## triclinic Ti$_{9}$Sn$_{9}$Hg$_{3}$Au (space group P-1)
ML-HSE06 results
predicted band-gap energy: 0.0 eV

## monoclinic K$_{4}$TiO$_{4}$ (space group P2$_{1}$/c)
ML-HSE06 results
predicted band-gap energy: 4.8 eV

## Sr24Cd7MgO32 (space group R3m)
ML-PBE0 results
predicted band-gap energy: 4.1 eV

## orthorhombic WBO$_{4}$ (space group Amm2)
ML-HSE06 results
predicted band-gap energy: 1.6 eV

## tetragonal Zr$_{7}$Ni$_{8}$Sn$_{4}$Sb$_{4}$ (space group I-4m2)
ML-HSE06 results
predicted band-gap energy: 0.6 eV

## triclinic BaCr$_{2}$Te$_{4}$ (space group P-1)
ML-HSE06 results
predicted band-gap energy: 0.2 eV

## monoclinic K$_{2}$Co$_{2}$PdO$_{6}$ (space group C2/m)
ML-HSE06 results
predicted band-gap energy: 3.4 eV

## orthorhombic BaYPdSe$_{3}$ (space group Pnma)
ML-HSE06 results
predicted band-gap energy: 0.0 eV

## HgAu2CSe3Te (space group Cm)
ML-HSE06+D3 results
predicted band-gap energy: 0.5 eV

## orthorhombic LaPd$_{5}$P$_{2}$ (space group Immm)
ML-HSE06 results
predicted band-gap energy: 0.0 eV

## Cs2BiHgBr6 (space group Pm)
ML-HSE06 results
predicted band-gap energy: 1.1 eV

## triclinic Pr$_{2}$Si$_{2}$O$_{7}$ (space group P-1)
ML-HSE06 results
remark: 4f levels left out
predicted band-gap energy: 6.7 eV